Estimates, from a fitted model

Columns: ML-estimated enthalpy of formation [eV per atom]; ML-estimated modulus of rigidity [GPa]; ML-estimated Debye temperature θ_D [K]
Co1.02Nb2.25V0.75Se6: -0.88 44 264
BeTeO4: -1.75 67 514
EuTeF: -2.72 22 203
Li2H2WO5: -1.95 17 319
dicobalt triselenide: -0.37 45 322
Ta2.26Sb1.74: -0.23 56 248
NdOs2 (Fd-3m): -0.13 51 200
Ba3Lu2S6 (I4/mmm): -2.35 28 235
C6Br6: 0.10 6.4 168
K3As7 (P21/c): -0.37 7.8 172
HfAu: -0.59 69 251
Si3Pd2 (P-3m1): -0.39 48 350
Hf2Ni17: -0.25 78 385
W2N: -0.18 150 405
B6O23Rb3Sb2Ta3: -2.58 40 371
Mo0.12Pt2.88 (Immm): 0.02 66 235
Ag8SnTe6: -0.17 12 142
Mg2HP: -0.58 34 493
YS3C (R-3c): -1.16 21 291
La5Bi3 (Pnma): -0.96 26 174
Mn2AlW: -0.18 100 426
Eu2Ge3 (I-43d): -0.72 33 245
AsNO: -0.47 28 344
MgFe2Mo2P3: -0.58 100 505
RbNb2Ga7: -0.25 43 289
Co3Bi4P6O24: -2.05 43 391
LiPH2O: -1.00 14 375
HfSiNiMo2: -0.56 110 395
Ag3As: 0.03 23 195
In0.35Pt1.65: -0.24 67 235
Rb5Be2AlH12: -0.33 12 279
LiNdO2: -3.11 54 416